1. MoErO4Cl (C2/m), point defect Ru_Mo: ML-r2SCAN with HSE06 band edges (remark: further charges may be stable; 4f levels left out) acceptor ionization energy (0/-) 1.92 eV
2. Cu6AuIn (P21), (100) surface: ML-RPBE RPBE ΔE_ads(*H) -0.08 eV
3. monolayer ZrNCl on Rh(110): ML-r2SCAN+rVV10 with HSE06 band edges (remark: this method failed a lab check) n-type Schottky barrier height 0.06 eV
4. C17H14O5S (P-1): ML-r2SCAN+rVV10 directionally averaged lattice thermal conductivity κl at 300 K for a monoisotopic composition (Peierls–Boltzmann equation, r2SCAN) 1.49 W/(m K)
5. calcium antimonide (Ca3Sb2) (R-3c): ML-r2SCAN+rVV10 hole effective mass mp* 0.79 m₀
6. As2SeS2 (P21/c), point defect As_S: ML-r2SCAN+rVV10 with HSE06 band edges (remark: further charges may be stable) donor level (+/0) above Ev 0.46 eV
7. Pm-3m TiIr3(110) deposited on P2/c Lu2WO6(100): ML-r2SCAN+rVV10 with HSE06 band edges (remark: this method failed a lab check) n-type Schottky barrier height 0.75 eV
8. Sc3SiSe2 (C2/c): ML-HSE06 predicted energy band gap 0.00 eV